Estimated by a model fitted to DFT

ferroelectric orthorhombic HfO2, extra, interstitial Na atom beside Si substituting for O by ML-predicted HSE06 => binding energy (attraction positive) for Si_O(+2) + Na_i(+1) → Si_O–Na_i(+3) 0.07 eV